Output of a DFT surrogate for known or invented materials

InP/HgxCd1−xS (x = 0.5625) interface, coherently strained to (001)-oriented InP
functional: ML-HSE06+SOC
remark: this method failed a lab check
band offset VBM(InP) − VBM(Hg0.5625Cd0.4375S): 0.37 eV

Al0.5Ga0.5As0.5P0.5/MgSe interface, coherently strained to (110)-oriented GaAs
functional: ML-HSE06+SOC
remark: this method failed a lab check
band offset VBM(Al0.5Ga0.5As0.5P0.5) − VBM(MgSe): 1.48 eV

Hg0.25Mg0.75Se0.75Te0.25/AlAs1−xSbx (x = 0.5625) interface, coherently strained to (110)-oriented GaAs
functional: ML-HSE06+SOC
remark: this method failed a lab check
band offset VBM(Hg0.25Mg0.75Se0.75Te0.25) − VBM(AlAs0.4375Sb0.5625): -0.97 eV

ZnSe1−xTex (x = 0.3125)/Al0.3125Ga0.6875As0.8125P0.1875 interface, coherently strained to (001)-oriented GaAs
functional: ML-HSE06+SOC
remark: this method failed a lab check
band offset VBM(ZnSe0.6875Te0.3125) − VBM(Al0.3125Ga0.6875As0.8125P0.1875): -0.13 eV

GaSb/AlAs0.5625Sb0.4375 on GaSb(001)
functional: ML-HSE06+SOC
remark: this method failed a lab check
band offset VBM(GaSb) − VBM(AlAs0.5625Sb0.4375): 0.61 eV

Hg0.3125Zn0.6875S0.3125Se0.6875/Si1−xGex (x = 0.28125) interface, coherently strained to (110)-oriented Ge
functional: ML-HSE06+SOC
remark: this method failed a lab check
band offset VBM(Hg0.3125Zn0.6875S0.3125Se0.6875) − VBM(Si0.71875Ge0.28125): -0.75 eV

Si0.53125Ge0.34375Sn0.125/InxAl1−xP (x = 0.3125) interface, coherently strained to (001)-oriented InP
functional: ML-HSE06+SOC
remark: this method failed a lab check
band offset VBM(Si0.53125Ge0.34375Sn0.125) − VBM(In0.3125Al0.6875P): 0.87 eV

In0.875Al0.125As0.8125Sb0.1875/Al0.875Ga0.125As0.875P0.0625Sb0.0625 interface, coherently strained to (110)-oriented InP
functional: ML-HSE06+SOC
remark: this method failed a lab check
band offset VBM(In0.875Al0.125As0.8125Sb0.1875) − VBM(Al0.875Ga0.125As0.875P0.0625Sb0.0625): 0.60 eV

In0.1875Ga0.8125As0.5625P0.4375/In0.625Al0.3125Ga0.0625P interface, coherently strained to (001)-oriented GaAs
functional: ML-HSE06+SOC
remark: this method failed a lab check
band offset VBM(In0.1875Ga0.8125As0.5625P0.4375) − VBM(In0.625Al0.3125Ga0.0625P): 0.42 eV

AlxGa1−xAs (x = 0.5)/InP interface, coherently strained to (001)-oriented GaAs0.4375P0.5625
functional: ML-HSE06+SOC
remark: this method failed a lab check
band offset VBM(Al0.5Ga0.5As) − VBM(InP): 0.03 eV

Hg0.5Zn0.5S0.3125Se0.6875/AlAs1−xSbx (x = 0.1875) interface, coherently strained to (001)-oriented InP
functional: ML-HSE06+SOC
remark: this method failed a lab check
band offset VBM(Hg0.5Zn0.5S0.3125Se0.6875) − VBM(AlAs0.8125Sb0.1875): -0.46 eV

Al0.625Ga0.375As0.5Sb0.5/In0.4375Al0.3125Ga0.25P interface, coherently strained to (001)-oriented ZnS0.4375Te0.5625
functional: ML-HSE06+SOC
remark: this method failed a lab check
band offset VBM(Al0.625Ga0.375As0.5Sb0.5) − VBM(In0.4375Al0.3125Ga0.25P): 0.81 eV